Machine-learning estimates, not calculations

With ML-estimated HSE06, we obtain for the 1NN complex of substitutional Se on the O site with P at a site normally held by La in hexagonal La2O3 a binding energy with the Fermi level at the conduction band's bottom of 1.24 eV.
With estimated r2SCAN, we obtain for the interstitial W atom [+4] in GaN (space group P63mc) (wurtzite) a migration enthalpy of 1.6 eV.
With surrogate HSE06, we obtain for Sn_Cd + V_Cd complex carrying total charge 0 in CdTe (space group F-43m) (zinc-blende) an energy barrier for diffusion (excluding formation) of 1.51 eV.
Calculations on one Na atom in an interstitial position next to interstitial Cr in α-quartz SiO2 with surrogate HSE06 yield a binding energy evaluated at the valence band's top of -1.62 eV.
With surrogate HSE06, we obtain for Y substituting for Hf next to a V_Hf vacancy in monoclinic HfO2 an equilibrium binding energy at the conduction band's bottom of -0.62 eV.
With estimated r2SCAN, we obtain for Lu in interstitial configuration in the +3 charge state in rock-salt MgO a kinetic barrier to long-range diffusion of 3.53 eV.
Calculations on Sn(i) in charge state +2 in ZnTe (space group F-43m) (zinc-blende) with ML-estimated HSE06 yield a kinetic barrier to long-range diffusion of 1.02 eV.
With estimated HSE06, we obtain for Sb on Ga's site next to Zr on Ga's site in β-Ga2O3 (space group C2/m) a binding energy of the +3 complex of -0.65 eV.